Learned estimates of DFT results for possibly hypothetical materials (not simulated directly):

ML-r2SCAN run on Pa3Sn20Th (space group I4/m) finished: interband contribution to ε2 at 2 eV = 30.1
ML-r2SCAN run on Sc2Ag2Ni15 (space group R-3m) finished: interband contribution to ε2 at 2 eV = 20.5
ML-r2SCAN run on BaAu2P2 (space group Pm-3n) finished: interband contribution to ε2 at 2 eV = 8.7
ML-r2SCAN run on Ba2Ge2Zn15 (space group R-3m) finished: interband contribution to ε2 at 2 eV = 34.4
ML-r2SCAN run on Hf3InB5 (space group P-6m2) finished: interband contribution to ε2 at 2 eV = 19.6
ML-r2SCAN run on RhAu3 (space group I4/mmm) finished: interband contribution to ε2 at 2 eV = 20.3
ML-r2SCAN run on TlCu3S3 (space group R-3) finished: interband contribution to ε2 at 2 eV = 3.06
ML-r2SCAN run on Pd6TlZr (space group P4/mmm) finished: interband contribution to ε2 at 2 eV = 37.5
ML-r2SCAN run on GeIn3PdRhSc3 (space group P-6) finished: interband contribution to ε2 at 2 eV = 22.1
ML-r2SCAN run on Ra3TiIn3O10 (space group R3m) finished: interband contribution to ε2 at 2 eV = 0.349
ML-r2SCAN run on Ag2AsB (space group Cmcm) finished: interband contribution to ε2 at 2 eV = 14.0
ML-r2SCAN run on C2CoZr4 (space group Cmcm) finished: interband contribution to ε2 at 2 eV = 16.3
ML-r2SCAN run on BaZn2Ga3 (space group P6/mmm) finished: interband contribution to ε2 at 2 eV = 21.8
ML-r2SCAN run on BiCa4 (space group C2/m) finished: interband contribution to ε2 at 2 eV = 9.6
ML-r2SCAN run on Th5In3 (space group P63/mcm) finished: interband contribution to ε2 at 2 eV = 25.7
ML-r²SCAN+rVV10 run on NaGaSn7 (space group P-43m) finished: interband contribution to ε2 at 2 eV = 20.8
ML-r2SCAN run on Al2Au4BaY (space group P4/mmm) finished: interband contribution to ε2 at 2 eV = 10.9
ML-r²SCAN+rVV10 run on Sb4SeY5 (space group I4/mmm) finished: interband contribution to ε2 at 2 eV = 10.5
ML-r2SCAN run on Sr4Ca2La6YMg2 (space group P-6) finished: interband contribution to ε2 at 2 eV = 13.3
ML-r2SCAN run on Ba6Ga8Mg4Mn6Sr3 (space group P4/mmm) finished: interband contribution to ε2 at 2 eV = 15.0
ML-r2SCAN run on As2B4Lu14Pd7Sc3 (space group I4/mmm) finished: interband contribution to ε2 at 2 eV = 14.8
ML-r2SCAN run on Ag3Al2BaCu4 (space group Cmmm) finished: interband contribution to ε2 at 2 eV = 10.1
ML-r2SCAN run on RhZn2W (space group I-4m2) finished: interband contribution to ε2 at 2 eV = 24.0
ML-r2SCAN run on LaPdSc11 (space group C2/m) finished: interband contribution to ε2 at 2 eV = 16.4
ML-r2SCAN run on Zn4Mo4Co (space group Fmmm) finished: interband contribution to ε2 at 2 eV = 31.5
ML-r2SCAN run on Zr2Sc15C3S4O6 (space group Fddd) finished: interband contribution to ε2 at 2 eV = 10.6
ML-r2SCAN run on Ag9Ga3Pd8Zn4 (space group R3) finished: interband contribution to ε2 at 2 eV = 11.6
ML-r2SCAN run on Ga2Ru3Sr (space group P4/mmm) finished: interband contribution to ε2 at 2 eV = 10.5
ML-r2SCAN run on Ca4Ga5Rh9 (space group R-3m) finished: interband contribution to ε2 at 2 eV = 17.5
ML-r2SCAN run on Bi3GeLa2Rh4 (space group P-4m2) finished: interband contribution to ε2 at 2 eV = 13.8
ML-r2SCAN run on Mg8Ni4Y (space group I4/mmm) finished: interband contribution to ε2 at 2 eV = 17.2
ML-r2SCAN run on Sr2Mn4Al11Pd6Pb (space group R-3m) finished: interband contribution to ε2 at 2 eV = 16.4